crystal & symmetry & functional & remark & estimated band gap [eV] \\
\hline
K3In2AsAu2Se7 & P-42m & ML-HSE06 hybrid DFT & - & 1.4 \\
NaYPo2 & R-3m & ML-HSE06 hybrid DFT & - & 1.5 \\
Na4Sc2Te3O12 & I-4 & ML-GW (G0W0@r2SCAN) & - & 4.5 \\
HgPoSe3 & C2/m & ML-HSE06 hybrid DFT & - & 0.9 \\
N3SeS4Cl5 & P2_1/c & ML-HSE06 hybrid DFT & - & 2.8 \\
GeS2 & Fdd2 & ML-HSE06+D3 & - & 3.6 \\
Mn8V6O19 & C2 & ML-HSE06 hybrid DFT & - & 1.8 \\
Gd9Er2Mn3CdGa3S25 & P6_3 & ML-HSE06 hybrid DFT & 4f levels left out & 2.7 \\